Surrogate-model predictions

Task: estimate the ML-r²SCAN result for vanadium migration by the interstitial mechanism in SiGe (space group F-43m) (ordered zinc-blende, charge +2).
Answer: migration barrier 1.44 eV

Task: estimate the surrogate r²SCAN result for P migration by the vacancy mechanism in ZnSe (space group F-43m) (zinc-blende, on Se's site, paired with a vacancy of Se, charge -1).
Answer: migration barrier 2.28 eV

Q: What does estimated r²SCAN give for diffusion of the As_{C}-V_{C} complex in cubic CSi (space group F-43m) (3C, +1 charge state)?
A: The migration barrier is 5.79 eV.

Q: What does ML-predicted r²SCAN give for diffusion of interstitial Cl in hexagonal MoS2 (space group P6_3/mmc) (bulk 2H, +1 charge state)?
A: The migration barrier is 0.75 eV.

Task: estimate the ML-predicted r²SCAN result for diffusion of the As_{W}-V_{W} complex in cubic W (space group Im-3m) (bcc).
Answer: migration barrier 2.13 eV

Q: What does ML-estimated r²SCAN give for diffusion of interstitial Al in cubic SZn (space group F-43m) (zinc-blende, -1 charge state)?
A: The migration barrier is 1.02 eV.

Task: estimate the surrogate r²SCAN result for diffusion of the Ti_{Ge}-V_{Ge} complex in cubic Ge (space group Fd-3m) (diamond-cubic, +1 charge state).
Answer: migration barrier 1.43 eV

Q: What does ML-r²SCAN give for Re migration by the vacancy mechanism in ZrN (space group Fm-3m) (rock-salt, on N's site, paired with a vacancy of N)?
A: The migration barrier is 3.9 eV.

Task: estimate the ML-predicted r²SCAN result for diffusion of interstitial Ru in hexagonal AlN (space group P6_3mc) (wurtzite, +3 charge state).
Answer: migration barrier 2.48 eV

Task: estimate the ML-estimated r²SCAN result for diffusion of interstitial Be in rhombohedral LiO3Ta (space group R3c) (rhombohedral, +2 charge state).
Answer: migration barrier 0.95 eV

Task: estimate the ML-predicted r²SCAN result for diffusion of the Ca_{Cu}-V_{Cu} complex in cubic Cu (space group Fm-3m) (fcc).
Answer: migration barrier 1.04 eV

Q: What does ML-predicted HSE06 give for diffusion of interstitial Si in cubic AlAs (space group F-43m) (zinc-blende, -2 charge state)?
A: The migration barrier is 1.13 eV.

Q: What does ML-predicted r²SCAN give for diffusion of interstitial Ag in tetragonal O2Zr (space group P4_2/nmc) (tetragonal, +1 charge state)?
A: The migration barrier is 1.64 eV.

Task: estimate the surrogate r²SCAN result for diffusion of the Co_{Si}-V_{Si} complex in cubic NiSi2 (space group Fm-3m) (fluorite-type).
Answer: migration barrier 1.86 eV

Q: What does estimated r²SCAN give for Lu migration by the vacancy mechanism in Pt (space group Fm-3m) (fcc, on Pt's site, paired with a vacancy of Pt)?
A: The migration barrier is 1.77 eV.

Q: What does ML-HSE06 give for vanadium migration by the interstitial mechanism in InP (space group F-43m) (zinc-blende, charge +4)?
A: The migration barrier is 2 eV.